Surrogate-model predictions

Q: What does ML-predicted r2SCAN+rVV10 give for fcc lead(111) on PuBr3-type dysprosium chloride (010) (remark: this method failed a lab check: work of separation)?
A: The W_sep is 0.3 J m⁻².

Q: What does ML-predicted r2SCAN+rVV10 give for orthorhombic Ag₂BaSnS₄(001) on orthorhombic barium zinc fluoride (010)?
A: The W_sep is 0.3 J m⁻².

Task: estimate the ML-predicted r2SCAN+rVV10 result for tetragonal molybdenum dioxide (100) on α-BiNbO₄(110) (remark: this method failed a lab check: work of separation).
Answer: W_sep 1.6 J m⁻²

Task: estimate the ML-predicted r2SCAN+rVV10 result for cubic yttrium dodecaboride (110) on rhombohedral iridium trifluoride (011̄2) (remark: this method failed a lab check: work of separation).
Answer: W_sep 2.5 J m⁻²